a (201)-oriented Te3Tl2 surface (space group Pnma, orthorhombic) (from the bulk band edges) was studied in ML-r²SCAN+rVV10, where its ionization potential equals 4.61 eV.
The (001) surface of AlF3 (space group P4/nmm) (from the bulk band edges) was studied in ML-HSE06, where its ionization potential equals 12.06 eV.
Within ML-HSE06, a (110)-oriented CrMoO4 surface (space group I4_1md, tetragonal) (from the bulk band edges) is found to have an ionization potential of 6.75 eV.
a (001)-oriented N3NbSr2 surface (space group C2/c, monoclinic) (from the bulk band edges) was studied in ML-r2SCAN, where its ionization potential equals 4.43 eV.
a (11-1)-oriented C13H18ClNO2 surface (space group P-1, triclinic) (from the bulk band edges) was studied in ML-HSE06, where its ionization potential equals 6.12 eV.
Within ML-HSE06, a (10-1)-oriented C5H5NICl surface (space group P-1, triclinic) (from the bulk band edges) is found to have an ionization potential of 6.08 eV.
Within ML-HSE06, a (110)-oriented ludwigite-type BFeNi2O5 surface (from the bulk band edges) is found to have an ionization potential of 6.68 eV.
a (101)-oriented BiInS3 surface (space group Pnma, orthorhombic) (from the bulk band edges) was studied in ML-r²SCAN+rVV10, where its ionization potential equals 6.00 eV.